Formula; Space group; Case; Method; Surface energy per unit area [J/m2]
Mg4PtCu; I422; (100) surface; ML-r²SCAN; 1.1
CaIrAl6(103) surface; P4/mmm, #123; -; ML-r²SCAN; 1.2
Sr3Zr2Ge6Pd2Rh4; Pnma; (100) surface; ML-r²SCAN; 1.2
Tl2PdTe2(011) surface; Immm, #71; -; ML-r2SCAN+rVV10; 0.3
Na7NbO6(100) surface; P213, #198; -; ML-r²SCAN; 0.6
ThSnSe(111) surface; P4/nmm, #129; -; ML-r2SCAN+rVV10; 1.0
IrCo2Al3(103) surface; P4/mmm, #123; -; ML-r²SCAN; 2.3
HgCdSb2; F-43m; (210) surface; ML-r2SCAN+rVV10; 0.4